Rough figures, taken from calculations and perturbed at random

The complex formed by Cl replacing Te and the H interstitial in cubic zinc telluride was studied in approximate HSE06, where its Eb for Fermi energy at the valence band edge (positive = bound) equals -0.09 eV.
Within approximate HSE06, the complex formed by Sn replacing Si and a native O interstitial in α-quartz silica is found to have an Eb for Fermi energy at the valence band edge (positive = bound) of 0.93 eV.
Within approximate HSE06, the complex formed by C replacing Al and Cl replacing O in sapphire (alumina) (remark: C_Al–Cl_O(-3) has rearranged away from the named sites; C_Al–Cl_O(-4) can rearrange into a lower defect; C_Al–Cl_O(-4) has rearranged away from the named sites; C_Al–Cl_O(-4) may not be converged; C_Al–Cl_O can rearrange into a lower defect) is found to have a (3−/4−) transition level above the valence band of 6.64 eV.
Within approximate HSE06, the complex formed by F replacing O and F replacing O in IGZO (space group P2/m, monoclinic) (ordered alloy phase) is found to have an Eb for neutral defects (positive = bound) of -0.12 eV.
Diffusion of Ti-site Sc via Ti vacancies in titanium dioxide (space group I4_1/amd, tetragonal) (anatase, 5- charge state) was studied in approximate r2SCAN (remark: The guest and the vacancy have formal charges of one sign, so they may repel, and be kept together only by the definition), where its energy barrier for migration within the (1 0 -1) plane equals 2.19 eV.
Al on Y's site next to Ge on Y's site in cubic Y2O3 (space group Ia-3) was studied in approximate HSE06, where its (+/−) transition level above the valence band equals 3.46 eV.
Within approximate HSE06, the complex formed by the O vacancy and the H interstitial in cuprous oxide (space group Pn-3m, cubic) (remark: the host may rearrange around H_i(-1)) is found to have an Eb for V_O^{×} + H_i′ ⇌ (V_O–H_i)′ (positive = bound) of 0.77 eV.
Within approximate r2SCAN, diffusion of O-site Cl via O vacancies in YAG (space group Ia-3d, cubic) (garnet, 3+ charge state) is found to have a ΔEm for 3D migration of 3.35 eV.
Within approximate HSE06, Cu on Zn's site next to S on O's site in wurtzite ZnO (space group P63mc) (remark: Cu_Zn–S_O can rearrange into a lower defect) is found to have a (2+/+) double donor level above the valence band of 0.55 eV.
Within approximate HSE06, the complex formed by substitutional S and the O interstitial in diamond cubic silicon (space group Fd-3m, cubic) is found to have an Eb for S_Si^{×} + O_i^{×} ⇌ (S_Si–O_i)^{×} (positive = bound) of 0.9 eV.
The complex formed by B replacing Si and the H interstitial in 4H-silicon carbide (space group P6_3mc, hexagonal) was studied in approximate HSE06, where its Eb for B_Si′ + H_i^{×} ⇌ (B_Si–H_i)′ (positive = bound) equals 1.27 eV.
Within approximate HSE06, the complex formed by C replacing N and In replacing Ga in wurtzite gallium nitride (space group P6_3mc, hexagonal) (remark: C_N–In_Ga(+5) may not be converged; the host may rearrange around C_N(+3)) is found to have an Eb for C_N^{•••} + In_Ga^{×} + 2 h⁺ ⇌ (C_N–In_Ga)^{•••••} (positive = bound) of 1.36 eV.
Within approximate r2SCAN, interstitial Au (Au_i) diffusion in tin dioxide (space group P4_2/mnm, tetragonal) (rutile, 1+ charge state) is found to have a migration barrier along [0 0 1] of 0.14 eV.
The complex formed by C replacing N and the N vacancy in c-boron nitride was studied in approximate HSE06 (remark: C_N–v_N can rearrange into a lower defect; v_N can rearrange into a lower defect), where its Eb for C_N^{×} + V_N^{•} ⇌ (C_N–V_N)^{•} (positive = bound) equals 1.61 eV.
Within approximate HSE06, the complex formed by Ba replacing Hf and N replacing O in monoclinic hafnium oxide is found to have an Eb for Ba_Hf′′ + N_O′ ⇌ (Ba_Hf–N_O)′′′ (positive = bound) of -1.07 eV.
Within approximate HSE06, the complex formed by B replacing Si and Hf replacing Si in β-silicon nitride (remark: some electrons of B_Si–Hf_Si(-2) may be the host's own) is found to have a (−/2−) double acceptor level below the conduction band of 0.88 eV.
The complex formed by Sc replacing Hf and Y replacing Zr in HZO (space group Pc, monoclinic) (ordered alloy phase) was studied in approximate HSE06, where its Eb for neutral defects (positive = bound) equals 1.22 eV.
Within approximate HSE06, Al on Zn's site next to a vacancy of S in zinc-blende ZnS (space group F-43m) is found to have an Eb for Al_Zn^{•} + V_S^{×} ⇌ (Al_Zn–V_S)^{•} (positive = bound) of -0.25 eV.
Within approximate HSE06, the complex formed by C replacing N and the N vacancy in sinoite (disilicon dinitride oxide) (remark: C_N–v_N(0) can rearrange into a lower defect; C_N–v_N can rearrange into a lower defect; v_N(0) can rearrange into a lower defect; v_N can rearrange into a lower defect) is found to have an Eb for neutral defects (positive = bound) of 2.13 eV.
The complex formed by Si replacing Al and Y replacing Al in 2H-aluminum nitride was studied in approximate HSE06, where its Eb for Fermi energy at the valence band edge (positive = bound) equals 0.07 eV.
The complex formed by Be replacing Al and C replacing As in zinc-blende aluminum arsenide was studied in approximate HSE06 (remark: Be_Al–C_As(0) may not be converged), where its Eb for neutral defects (positive = bound) equals -0.44 eV.
Within approximate HSE06, the complex formed by B replacing Ga and N replacing As in zinc-blende gallium arsenide (space group F-43m, cubic) is found to have an Eb for Fermi energy at mid-gap (positive = bound) of -0.69 eV.
The complex formed by substitutional As and substitutional Sn in diamond (carbon) was studied in approximate HSE06 (remark: As_C–Sn_C(0) may not be converged; As_C–Sn_C(-1) may not be converged; at or just beyond a band edge in HSE06), where its (0/−) acceptor level above the valence band equals 5.35 eV.
F on O's site next to N on O's site in cubic Sc2O3 (space group Ia-3) was studied in approximate HSE06, where its Eb for F_O^{•} + N_O′ ⇌ (F_O–N_O)^{×} (positive = bound) equals 0.46 eV.
The complex formed by the Ge vacancy and the H interstitial in zinc-blende SiGe (space group F-43m, cubic) (ordered alloy phase) was studied in approximate HSE06 (remark: v_Ge–H_i(0) can rearrange into a lower defect; v_Ge–H_i(-1) can rearrange into a lower defect), where its (0/−) acceptor level above the valence band equals 0.42 eV.
Zr vacancy in monoclinic ZrO2 (space group P21/c) was studied in approximate HSE06 (remark: the host may rearrange around v_Zr(-1); v_Zr can rearrange into a lower defect), where its (−/4−) transition level below the conduction band equals 3.71 eV.
Be on Ga's site next to Fe on Ga's site in beta-Ga2O3 (space group C2/m) was studied in approximate HSE06, where its (−/2−) double acceptor level above the valence band equals 4 eV.
Within approximate HSE06, the complex formed by N replacing O and N replacing O in hexagonal lanthanum oxide (space group P-3m1, trigonal) (remark: a level of N_O–N_O may be missing) is found to have a (2+/2−) transition level above the valence band of 3.29 eV.
The complex formed by substitutional Sb and substitutional Sb in germanium-I was studied in approximate HSE06, where its (2+/0) transition level above the valence band equals 0.78 eV.
The complex formed by Al replacing In and N replacing O in bixbyite indium oxide (space group Ia-3, cubic) was studied in approximate HSE06 (remark: the host may rearrange around Al_In–N_O(+3)), where its Eb for Fermi energy at mid-gap (positive = bound) equals 1.2 eV.
Within approximate r2SCAN, interstitial Co (Co_i) diffusion in lanthanum aluminate (space group R-3c, rhombohedral) (rhombohedral, neutral charge state, unpaired electrons: 1) is found to have a ΔEm for 3D migration of 1.18 eV.
Within approximate r2SCAN, Ni migration by the vacancy mechanism in TiN (space group Fm-3m) (rock-salt, on Ti's site, paired with a vacancy of Ti) is found to have a ΔEm for 3D migration of 2.49 eV.